Predictions of a model fitted to DFT for real and hypothetical materials (not calculations):

Task: estimate the ML-r²SCAN result for Sn3In6Zn3At8H4 (space group P-1).
Answer: formation energy -0.21 eV per atom

Task: estimate the ML-r²SCAN result for aluminum metaphosphate (space group P2_1/c) (remark: without LO-TO splitting).
Answer: highest-frequency Γ mode without LO–TO splitting 1359 1/cm

Q: What does ML-r²SCAN+rVV10 give for the Zn(0001)–rock salt-type NbC(001) interface (remark: this method failed a lab check)?
A: The work of separation W_sep is 1.30 J/m².

Q: What does ML-r²SCAN give for a-Si–Al–Y–O–N (15.8 at.% Si, 15.8 at.% Al, 6 at.% Y, 57.9 at.% O and 4.4 at.% N) (remark: a learned potential made the glass)?
A: The formation energy E_f is -2.99 eV per atom.

Task: estimate the ML-r²SCAN+rVV10 result for Nb2B3(010) on rhombohedral InSe(0001) (remark: this method failed a lab check).
Answer: work of separation W_sep 1.86 J/m²

Q: What does ML-HSE give for AgFe2Br6 (space group C2/c)?
A: The estimated band gap E_g is 1.47 eV.

Q: What does ML-r²SCAN+rVV10 give for a-Al14.2Ge13.8Mg5.4B5O61.7 (remark: a learned potential made the glass)?
A: The mass density ρ_m is 3.55 g/cm³.

Q: What does ML-r²SCAN give for IrNi2 (space group R32)?
A: The shear modulus is 111 GPa.

Task: estimate the ML-r²SCAN result for a dilute Al solute in Au (space group Im-3m).
Answer: solution energy relative to the elemental solute -0.86 eV

Task: estimate the ML-r²SCAN+rVV10 result for C20H16I6Ta4O4 (space group P-1).
Answer: hole effective mass m_h* 7.3 m_0

Q: What does ML-HSE give for RhB2N4 (space group C2)?
A: The estimated band gap E_g is 0.32 eV.

Q: What does ML-r²SCAN+rVV10 give for the (10-1) surface of KCaBeCl5 (space group C2/c)?
A: The E_surf is 0.26 J/m².

Task: estimate the ML-r²SCAN result for amorphous SiO2/HfO2 with an oxide layer of 75% W and 25% Dy (remark: a learned potential made the glass; this method failed a lab check; the HfO2 is largely crystalline).
Answer: shift in threshold voltage -0.201 V

Task: estimate the ML-r²SCAN result for the (011) Ni2SiS4 surface (space group Imma).
Answer: E_surf 0.59 J/m²

Q: What does ML-r²SCAN give for a HfN contact to AlGaAs2(001)?
A: The interfacial energy is 1.04 J/m².

Task: estimate the ML-r²SCAN result for PdIr2YB (space group P4/mmm) (remark: without LO-TO splitting).
Answer: highest-frequency Γ mode without LO–TO splitting 597 1/cm

Task: estimate the ML-r²SCAN on a learned potential's paths result for oxygen diffusion via vacancies in calciotantite (Ta4CaO11) (ion charge: -2, path: the easiest).
Answer: migration barrier 0.56 eV

Task: estimate the ML-r²SCAN+rVV10 result for the (100) copper germanide surface (space group I4/mcm).
Answer: work function 4.68 eV

Q: What does ML-r²SCAN give for the (110) WSnTiO7 surface (space group P-1) (from the bulk band edges)?
A: The ionization energy is 8.31 eV.

Task: estimate the ML-r²SCAN+rVV10 with HSE06 band edges result for I-42m Zr3GeO8(001) on Cmcm Ta3N5(001).
Answer: valence band step from Ta3N5 to Zr3GeO8 -2.40 eV

Q: What does ML-r²SCAN give for Ni5Ga3 on c-BN(001)?
A: The interfacial energy is 4.37 J/m².

Q: What does ML-r²SCAN give for TbNi3Cu2 (space group P6/mmm)?
A: The Drude plasma energy ħΩ_p is 3.96 eV.

Task: estimate the ML-r²SCAN result for ordered Mg1.875Hg0.125C (space group F-43m).
Answer: electron band mass 0.264 m_0

Q: What does ML-r²SCAN give for a HfRu contact to GaSb(110)?
A: The interfacial energy is 0.90 J/m².